Estimated by a model fitted to DFT

Within estimated HSE06, a sodium–hydrogen defect pair (Na$_\text{Hf}$–H$_\text{i}$) in m-hafnium oxide is found to have a binding energy (positive if they attract) (Fermi level at the host's own trapped hole's level) of -0.07 eV.

Within ML-HSE06, a carbon–lithium defect pair (CSr–LiSr) in antiferrodistortive strontium titanate (remark: shallow levels aren't counted) is found to have a transition level above valence band (+1/-1) of 2.39 eV.

Within surrogate HSE06, Ca on Ga's site next to Lu on Ga's site in wurtzite GaN (P63mc) is found to have a binding energy (positive if they attract) (Fermi level at mid-gap) of -0.05 eV.

Within ML-estimated HSE06, a scandium–chromium defect pair (Sc$_\text{Al}$–Cr$_\text{i}$) in θ-alumina is found to have a binding energy (positive if they attract) (Sc_Al(0) + Cr_i(0) → Sc_Al–Cr_i(0)) of 0.47 eV.

Within ML-estimated HSE06, C on Zr's site next to interstitial Co in monoclinic ZrO2 (P21/c) is found to have a binding energy (positive if they attract) (C_Zr(-4) + Co_i(-1) → C_Zr–Co_i(-5)) of 2.31 eV.

Within ML-predicted HSE06, a boron–zinc defect pair (BSn–ZnSn) in rutile tin dioxide (remark: shallow levels aren't counted) is found to have a transition level above valence band (0/-1) of 1.14 eV.

Within estimated HSE06, a chlorine–copper defect pair (Cl$_\text{i}$–Cu$_\text{i}$) in diamond (carbon) is found to have a binding energy (positive if they attract) (Fermi level at the valence band's top) of -0.32 eV.

A hafnium–vacancy defect pair (HfTi–VTi) in rutile (titanium dioxide) was studied in ML-HSE06 (remark: shallow levels aren't counted), where its transition level above valence band (0/-4) equals 1.08 eV.

Within ML-estimated HSE06, a silicon–zinc defect pair (SiS–ZnMo) in molybdenite (molybdenum disulfide) (P6$_{3}$/mmc, No. 194) is found to have a binding energy (positive if they attract) (Fermi level at the valence band's top) of 1.82 eV.

Within ML-estimated HSE06, an arsenic–boron defect pair (AsSi–BSi) in alpha-quartz silica is found to have a binding energy (positive if they attract) (between neutral defects) of 3.99 eV.

Within surrogate HSE06, a zirconium–fluorine defect pair (Zr$_\text{Ga}$–F$_\text{i}$) in β-gallium oxide (remark: shallow levels aren't counted) is found to have a transition level above valence band (+1/0) of 0.83 eV.

Within estimated HSE06, a strontium–zirconium defect pair (SrC–ZrC) in 3C-silicon carbide (F$\bar{4}$3m, No. 216) is found to have a binding energy (positive if they attract) (Sr_C(+2) + Zr_C(+2) → Sr_C–Zr_C(+4)) of 0.24 eV.

A gallium–vacancy defect pair (GaAl–VAl) in zinc-blende aluminum arsenide was studied in surrogate HSE06, where its binding energy (positive if they attract) (Ga_Al(0) + v_Al(+1) → Ga_Al–v_Al(+1)) equals 0.03 eV.

Within estimated HSE06, Sb on Si's site next to Zn on Si's site in diamond cubic Si (Fd-3m) is found to have a binding energy (positive if they attract) (Sb_Si(+1) + Zn_Si(-2) → Sb_Si–Zn_Si(-1)) of 1.2 eV.

C on N's site next to Mn on B's site in h-BN (P63/mmc) was studied in ML-predicted HSE06 (remark: shallow levels aren't counted), where its transition level above valence band (+1/0) equals 2.16 eV.

Within ML-predicted HSE06, a chlorine–iron defect pair (ClO–FeZn) in wurtzite zinc oxide (P6$_{3}$mc, No. 186) is found to have a binding energy (positive if they attract) (Cl_O(+1) + Fe_Zn(+1) → Cl_O–Fe_Zn(+2)) of -0.69 eV.

A silver–iron defect pair (AgSc–FeSc) in cubic scandium oxide was studied in estimated HSE06, where its binding energy (positive if they attract) (Ag_Sc(0) + Fe_Sc(0) → Ag_Sc–Fe_Sc(0)) equals 0.56 eV.

An iron–hydrogen defect pair (Fe$_\text{Al}$–H$_\text{i}$) in wurtzite aluminum nitride was studied in ML-predicted HSE06, where its binding energy (positive if they attract) (between neutral defects) equals 2.35 eV.

A fluorine–gallium defect pair (FO–GaSi) in tetragonal hafnium silicate (HfSiO$_{4}$) (I4$_{1}$/amd, No. 141) was studied in ML-estimated HSE06 (remark: shallow levels aren't counted), where its transition level above valence band (+1/0) equals 0.4 eV.

Titanium-vacancy-assisted migration of titanium-site hafnium in hcp titanium was studied in ML-estimated r²SCAN, where its migration barrier equals 0.69 eV.

Hf on Mg's site next to interstitial vanadium (V, which isn't a vacancy) in MgO (Fm-3m) was studied in ML-estimated HSE06, where its binding energy (positive if they attract) (between neutral defects) equals 1.19 eV.

A manganese–carbon defect pair (Mn$_\text{Ga}$–C$_\text{i}$) in zinc-blende gallium arsenide (F$\bar{4}$3m, No. 216) was studied in ML-HSE06, where its binding energy (positive if they attract) (Mn_Ga(-1) + C_i(0) → Mn_Ga–C_i(-1)) equals 0.63 eV.

A bismuth–fluorine defect pair (BiGe–FGe) in diamond-cubic germanium was studied in estimated HSE06 (remark: shallow levels aren't counted), where its transition level below conduction band (+1/0) equals 0.49 eV.

A germanium–hydrogen defect pair (Ge$_\text{La}$–H$_\text{i}$) in rhombohedral lanthanum aluminate (R$\bar{3}$c, No. 167) was studied in ML-estimated HSE06, where its binding energy (positive if they attract) (Ge_La(-1) + H_i(-1) → Ge_La–H_i(-2)) equals 1.33 eV.

Within ML-HSE06, W migration by the interstitial mechanism in Y2O3 (Ia-3) (bixbyite, charge +1) is found to have a migration barrier of 1.81 eV.

A chromium–iron defect pair (Cr$_\text{Si}$–Fe$_\text{i}$) in zinc-blende SiGe (chemically ordered alloy) was studied in estimated HSE06 (remark: shallow levels aren't counted), where its transition level above valence band (0/-1) equals 0.94 eV.

Within ML-estimated HSE06, carbon interstitial migration in rutile germanium dioxide (q=-2) is found to have a migration barrier of 1.65 eV.

Within ML-estimated r²SCAN, zinc-vacancy-assisted migration of zinc-site tantalum in zinc-blende ZnSe (q=+1) is found to have a migration barrier of 1.7 eV.

Within surrogate r²SCAN, bromine interstitial migration in bixbyite indium oxide (q=+3) is found to have a migration barrier of 1.52 eV.

Within ML-predicted HSE06, palladium interstitial migration in rhombohedral lithium tantalate (q=+2) is found to have a migration barrier of 1.9 eV.

Within surrogate r²SCAN, sulfur interstitial migration in zinc-blende cadmium telluride (q=-2) is found to have a migration barrier of 1.03 eV.

A titanium–titanium defect pair (TiSi–TiSi) in β-silicon nitride was studied in estimated HSE06, where its binding energy (positive if they attract) (Fermi level at the valence band's top) equals 0.09 eV.